# Machine-learning estimates for possibly hypothetical materials (not simulated directly)

β-AlIn0.5Ga0.5O3/β-AlIn0.25Ga0.75O3 on β-Ga2O3(010)
functional: an ML model of a dielectric-dependent hybrid+SOC
remark: this method failed a lab check
ΔEv (β-AlIn₀.₅Ga₀.₅O₃ relative to β-AlIn₀.₂₅Ga₀.₇₅O₃): 0.02 eV

Al₃Mg₂Sb₃Te₃S₈ (P1), paired Al-on-Sb and Sb-on-Al antisites, charge: 0
functional: ML-r²SCAN
defect formation energy E_form of a closely spaced antisite pair: 1.55 eV

Ag₃CsS₂ (C2/m)
functional: ML-r²SCAN
remark: without LO-TO splitting
highest optical phonon frequency at Γ: 266 cm^-1

Ni11Ge2O16 (P-1)
functional: ML-r2SCAN+U
estimated band gap: 0.37 eV

glassy silicon tantalum strontium oxide (Si₀.₅₅Ta₀.₃₂Sr₀.₁₃O₂.₀₃)
functional: an ML model of a learned potential
volumetric mass density: 4.24 g/cm3

glassy Te-Ge-Se (28 at.% Ge and 26 at.% Se, balance Te)
functional: ML-r2SCAN+rVV10
remark: a learned potential made the glass
elastic modulus: 18.6 GPa

CuZn2(PO4)2 (P-1), (001) surface, from the bulk band edges
functional: ML-r²SCAN
ionization energy: 7.29 eV

C₂₆H₁₀N₄F₄ (P-1)
functional: ML-r2SCAN+rVV10
mh: 3.15 mₑ

LiSc2Au3 (P4/mmm)
functional: ML-GGA-PBEsol
formation energy from the elements: -0.73 eV/atom

AgRh₃La₄ (P3), (01-13) surface
functional: ML-RPBE
chlorine adsorption energy calculated with the RPBE functional: -2.50 eV

GeO₂ (germanium dioxide) (P4₂/mnm), antimony-for-germanium substitution
functional: ML-HSE
remark: further charges may be stable
(+1/0) donor level above the valence band: 3.79 eV

CoW₆Ti₃ (P4/mmm), (110) surface
functional: ML-r²SCAN
surface formation energy: 2.90 J/m2

amorphous As16Ge11S73
functional: ML-HSE
remark: a learned potential made the glass
estimated gap without tail states: 3.01 eV

C22H30N4O12Zn3 (P-1)
functional: ML-r²SCAN
remark: without LO-TO splitting
highest optical phonon frequency at Γ: 3545 cm^-1

C4H6PtS6 (P21/c), C and Pt on each other's sites, charge: 0
functional: ML-r2SCAN+rVV10
defect formation energy E_form of a closely spaced antisite pair: 1.91 eV

BaPd2 (Cmcm), Pd and Ba on each other's sites, charge: 0
functional: ML-r²SCAN
defect formation energy E_form of a closely spaced antisite pair: 3.62 eV

Y8GeSe4S3 (R-3m), (01-12) surface
functional: ML-r²SCAN
surface formation energy: 0.69 J/m2

Zn₃Ni₄Ca₂C₃ (Fm-3m)
functional: ML-r²SCAN
formation energy from the elements: -0.14 eV/atom

Sr₂NiO₃ (P4mm), (101) surface
functional: ML-r²SCAN
surface formation energy: 0.98 J/m2

Na₂GeS₃ (P2₁/c), interstitial sodium, at the defect's most favorable μ limit
functional: ML-r2SCAN with HSE06 band edges
remark: further charges may be stable
formation energy ΔEf with the Fermi level at the center of the bandgap: 0.51 eV

Ag₆GeO₈Se (I4₁/amd)
functional: ML-r²SCAN
estimated band gap: 0.00 eV

VBi₂LiO₆ (R3)
functional: ML-r²SCAN
static relative permittivity: 46.7

amorphous SiO₂/HfO₂ with a mixed-oxide dipole layer (75% W, 25% Sm)
functional: ML-r²SCAN
remark: a learned potential made the glass; this method failed a lab check; the HfO2 is largely crystalline
change in threshold voltage: -0.257 V

Hf₅Si₃/4H-SiC (0001) contact
functional: ML-r2SCAN with HSE06 band edges
remark: this method failed a lab check
Schottky barrier to the conduction band: 0.95 eV